Task: estimate the ML-r2SCAN+rVV10 result for TaP(001)/As2O5(101) (remark: this method failed a lab check).
Answer: work of separation W_sep 4.94 J/m²

Q: What does ML-r2SCAN+rVV10 give for TiN(100)/TlBr(110), coincidence cell 2 (remark: this method failed a lab check)?
A: The work of separation W_sep is 0.59 J/m².

Task: estimate the ML-r2SCAN+rVV10 result for BaO2(001)/tetragonal GeO2(110) (remark: this method failed a lab check).
Answer: work of separation W_sep 0.46 J/m²

Task: estimate the ML-r2SCAN+rVV10 result for hexagonal La(0001)/B4C(010) (remark: this method failed a lab check).
Answer: work of separation W_sep 3.75 J/m²

Task: estimate the ML-r2SCAN+rVV10 result for BaZrO3(100)/PbClF(001) (remark: this method failed a lab check).
Answer: work of separation W_sep 0.57 J/m²

Task: estimate the ML-r2SCAN+rVV10 result for Cu(111)/TbPO4(100) (remark: this method failed a lab check).
Answer: work of separation W_sep 0.77 J/m²

Q: What does ML-r2SCAN+rVV10 give for TbZn(110)/Li3NbO4(100) (remark: this method failed a lab check)?
A: The work of separation W_sep is 1.10 J/m².

Q: What does ML-r2SCAN+rVV10 give for Bi2Te3(0001)/AgTcO4(001) (remark: this method failed a lab check)?
A: The work of separation W_sep is 0.31 J/m².